Surrogate-model predictions

{"formula": "P213 RuGe(100) on Pm-3m Ca3SnO(100)", "xc": "ML-estimated r2SCAN+rVV10", "work of separation (WoS) [J m⁻²]": 1.54}
{"formula": "Os(0001) on LiGaO2(010)", "xc": "ML-estimated r2SCAN+rVV10", "remark": "this method failed a lab check: a work of adhesion's change between two substrates", "interfacial cleavage energy [J m⁻²]": 1.61}
{"formula": "P-3m1 SrZn2P2(0001)/Fm-3m SrS(100)", "xc": "ML-estimated r2SCAN+rVV10", "work of separation (WoS) [J m⁻²]": 0.61}
{"formula": "I4/mmm ZrH2(101)/R-3m MgAl2Se4(0001)", "xc": "ML-estimated r2SCAN+rVV10", "remark": "this method failed a lab check: work of separation", "work of separation (WoS) [J m⁻²]": 0.3}
{"formula": "P63/mmc Ti3AlC2(0001)/P-4m2 Si3Ge(112) [diamond structure (110)]", "xc": "ML-estimated r2SCAN+rVV10", "remark": "this method failed a lab check: work of separation", "work of separation (WoS) [J m⁻²]": 3.84}
{"formula": "P42/mnm CoGa3(001)/P-4m2 InGaAs2(100) [zincblende (110)]", "xc": "ML-estimated r2SCAN+rVV10", "remark": "this method failed a lab check: work of separation", "work of separation (WoS) [J m⁻²]": 1.54}
{"formula": "Cmcm HfTe5(021)/P-4m2 HgCdTe2(100) [zincblende (110)]", "xc": "ML-estimated r2SCAN+rVV10", "remark": "this method failed a lab check: work of separation", "work of separation (WoS) [J m⁻²]": 0.21}
{"formula": "I4/mmm In(110)/Pm-3m CsAu(110)", "xc": "ML-estimated r2SCAN+rVV10", "remark": "this method failed a lab check: work of separation", "work of separation (WoS) [J m⁻²]": 0.77}
{"formula": "Fm-3m HoAs(100) on Pm-3m FeCo(110)", "xc": "ML-estimated r2SCAN+rVV10", "work of separation (WoS) [J m⁻²]": 2.4}
{"formula": "Pnma YF3(101)/P-3m1 Nd2O2S(0001)", "xc": "ML-estimated r2SCAN+rVV10", "work of separation (WoS) [J m⁻²]": 1.08}
{"formula": "I-4 Cu2ZnSnSe4(100)/I-42d MgGeAs2(100)", "xc": "ML-estimated r2SCAN+rVV10", "work of separation (WoS) [J m⁻²]": 1.44}
{"formula": "I4/mmm MoSi2(110)/I4/mcm BaTe2(101)", "xc": "ML-estimated r2SCAN+rVV10", "remark": "this method failed a lab check: work of separation", "work of separation (WoS) [J m⁻²]": 1.29}